Estimates from a network trained on simulations:

Task: estimate the ML-r2SCAN+rVV10 result for Im-3m Na(110) on Fm-3m NaF(100).
Answer: interface dipole 1.68 eV

Task: estimate the ML-r2SCAN+rVV10 result for the tetragonal ZnGeAs2(110)/TiO2(100) [P4_2/mnm] interface.
Answer: interface dipole -0.44 eV

Q: What does ML-r2SCAN+rVV10 give for the tetragonal Y2BiO2(001)/trigonal SrZn2P2(0001) interface?
A: The interface dipole is 0.00 eV.

Q: What does ML-r2SCAN+rVV10 give for the tetragonal WSi2(001)/hexagonal Mg3BN3(10-10) interface?
A: The interface dipole is 1.73 eV.

Q: What does ML-r2SCAN+rVV10 give for the cubic SmRh(110)/monoclinic GdTaO4(001) interface?
A: The interface dipole is -0.65 eV.

Q: What does ML-r2SCAN+rVV10 give for the trigonal Hf2N2S(01-11)/orthorhombic Bi2TeO6(110) interface?
A: The interface dipole is 0.18 eV.

Q: What does ML-r2SCAN+rVV10 give for the cubic Au(111)/orthorhombic SrCaSn(100) interface?
A: The interface dipole is 3.02 eV.

Task: estimate the ML-r2SCAN+rVV10 result for Fm-3m Ar(111) on F-43m AlP(110).
Answer: interface dipole -0.20 eV

Task: estimate the ML-r2SCAN+rVV10 result for 6H SiC(10-10) on P63/mmc WSe2(0001).
Answer: interface dipole 0.44 eV

Q: What does ML-r2SCAN+rVV10 give for the cubic GaP(110)/tetragonal AgGaTe2(110) interface?
A: The interface dipole is 0.27 eV.

Q: What does ML-r2SCAN+rVV10 give for the cubic SrTiO3(110)/MgSe(110) [F-43m] interface?
A: The interface dipole is -1.38 eV.

Q: What does ML-r2SCAN+rVV10 give for the rhombohedral Ba2BiSbO6(10-14)/orthorhombic CaBr2(100) interface?
A: The interface dipole is -1.82 eV.

Q: What does ML-r2SCAN+rVV10 give for the monoclinic GdTaO4(11-1)/cubic Si(110) interface?
A: The interface dipole is -1.34 eV.

Q: What does ML-r2SCAN+rVV10 give for Pbcn FeAl3Si2(110) on P212121 BeO2H2(011)?
A: The interface dipole is 1.73 eV.

Task: estimate the ML-r2SCAN+rVV10 result for R3c BiAlO3(11-20) on P21/m HfS3(001).
Answer: interface dipole 0.44 eV

Q: What does ML-r2SCAN+rVV10 give for the cubic PdCu3(111)/tetragonal AlInAs2(112) [zincblende (110)] interface?
A: The interface dipole is 0.47 eV.

Task: estimate the ML-r2SCAN+rVV10 result for Pm-3m TmMg(110) on R-3m NiBr2(0001).
Answer: interface dipole -1.12 eV

Task: estimate the ML-r2SCAN+rVV10 result for the cubic HfO2(110)/orthorhombic CuSbS2(001) interface.
Answer: interface dipole -0.87 eV

Q: What does ML-r2SCAN+rVV10 give for the trigonal ZrSe2(0001)/orthorhombic Sr3P4(110) interface?
A: The interface dipole is 1.82 eV.

Q: What does ML-r2SCAN+rVV10 give for R-3m PtCoO2(0001) on P4/ncc Sr3SiO5(101)?
A: The interface dipole is 2.19 eV.

Q: What does ML-r2SCAN+rVV10 give for the cubic RbCaF3(110)/hexagonal BeO(11-20) interface?
A: The interface dipole is -1.12 eV.

Q: What does ML-r2SCAN+rVV10 give for the tetragonal HgI2(001)/4H SiC(11-20) interface?
A: The interface dipole is -0.40 eV.

Q: What does ML-r2SCAN+rVV10 give for P63mc ZnO(0001)A on I41/amd ZrSiO4(100)?
A: The interface dipole is -0.78 eV.

Task: estimate the ML-r2SCAN+rVV10 result for the cubic ScAs(100)/monoclinic AlGa3N4(010) [wurtzite (11-20)] interface.
Answer: interface dipole -0.04 eV

Task: estimate the ML-r2SCAN+rVV10 result for the cubic NaI(110)/tetragonal BaHCl(001) interface.
Answer: interface dipole -0.17 eV

Q: What does ML-r2SCAN+rVV10 give for the orthorhombic Rh2O3(100)/orthorhombic YBO3(100) interface?
A: The interface dipole is 1.07 eV.

Task: estimate the ML-r2SCAN+rVV10 result for the hexagonal BeO(10-10)/cubic Si(111) interface, coincidence cell 4.
Answer: interface dipole -1.23 eV

Q: What does ML-r2SCAN+rVV10 give for the tetragonal SrHCl(001)/trigonal BaMg2Bi2(10-11) interface, coincidence cell 2?
A: The interface dipole is -0.30 eV.

Q: What does ML-r2SCAN+rVV10 give for the cubic KF(100)/orthorhombic Cu2CdSiS4(110) interface?
A: The interface dipole is -1.57 eV.

Task: estimate the ML-r2SCAN+rVV10 result for the cubic GaAs(111)B/cubic NaI(100) interface.
Answer: interface dipole 0.85 eV

Q: What does ML-r2SCAN+rVV10 give for P63/mmc Nb2GaC(0001) on P-3m1 La2O3(0001), fit 2?
A: The interface dipole is 2.65 eV.

Task: estimate the ML-r2SCAN+rVV10 result for the cubic Pt(100)/trigonal Ge2As2Te5(0001) interface.
Answer: interface dipole 1.33 eV